Surrogate-model predictions

According to ML-estimated r2SCAN+rVV10, rhenium(0001)/osmium(0001) has an ideal work of separation of 7.1 J/m^2.
According to ML-estimated r2SCAN+rVV10, copper gallium sulfide (103)/calcium hydride (001) has an ideal work of separation of 0.69 J/m^2.
According to ML-estimated r2SCAN+rVV10, the lithium oxide (110)–vanadium(110) interface (remark: this method failed a lab check: a work of adhesion's change between two substrates) has an ideal work of separation of 1.59 J/m^2.
According to ML-estimated r2SCAN+rVV10, Pmn21 Ag3PS4(010) on Immm LiC(112) has an ideal work of separation of 0.49 J/m^2.
According to ML-estimated r2SCAN+rVV10, lutetium monosulfide (100)/Cr3C(011) has an ideal work of separation of 2.5 J/m^2.
According to ML-estimated r2SCAN+rVV10, Mn2Au(103)/lanthanum vanadate (010) (remark: this method failed a lab check: work of separation) has an ideal work of separation of 1.24 J/m^2.
At the ML-estimated r2SCAN+rVV10 level, neodymium scandate (100)/Si3Ge(112) [diamond structure (110)] shows an ideal work of separation of 1.93 J/m^2.
At the ML-estimated r2SCAN+rVV10 level, P21/c Ba2Bi2O5(100) on C2/m Ga4GeO8(20-1) shows an ideal work of separation of 1.24 J/m^2.